Predictions of a model fitted to DFT for real and hypothetical materials (not first-principles results).

We ran ML-r²SCAN+rVV10 on the Ccce AuSn4(010)/P31c Si3N4(10-10) interface (remark: this method failed a lab check) and found that its work of separation is 1.5 J/m².